Machine-learning estimates for possibly hypothetical materials

With ML-r²SCAN, we obtain for the (100) orthorhombic scandium indium nitride ScIn₂N₃ surface (Cmc2₁) (from the bulk band edges) an ionization potential (IP) of 5.2 eV. With ML-r2SCAN+rVV10, we obtain for the ReI₄O₁₂ homobilayer (remark: this method failed a lab check) a work of separation of 0.73 J m⁻². With ML-HSE06 on a learned potential's paths, we obtain for oxygen diffusion via vacancies in rhombohedral Mn₆TeO₁₂ (R3̄) (ion charge: -2, path: the easiest) an E_mig of 0.9 eV. With ML-r2SCAN+rVV10, we obtain for a film of P6₃mc AlN(0001)A on Cmc2₁ Al₄CO₄(110), fit 2 (remark: this method failed a lab check) a work of separation of 2.5 J m⁻². Calculations on the monolayer arsenene/Ag(110) interface with ML-r2SCAN+rVV10 yield a Wad (unrelaxed) of 0.8 J m⁻². Calculations on hexagonal magnesium silver sulfide Mg₄Ag₃S₅ (P6₃/mmc) with ML-r²SCAN yield an estimated energy gap of 0.0 eV. Calculations on orthorhombic Sc₅TiRh₆ intermetallic (Cmmm) with ML-r²SCAN yield an intraband plasma frequency of 4.4 eV. With an ML model of a dielectric-dependent hybrid + spin-orbit coupling, we obtain for the BaHf₀.₅Ge₀.₅O₃–NaSbO₃ heterointerface, pseudomorphic on PbHf₀.₇₅Sn₀.₂₅O₃(001) (remark: this method failed a lab check) an Ev(BaHf₀.₅Ge₀.₅O₃) - Ev(NaSbO₃) of 0.2 eV.